{"compound": "YNi2Ga2", "space_group": "P4/nmm", "method": "ML-r2SCAN", "plasma frequency [eV]": 4.6}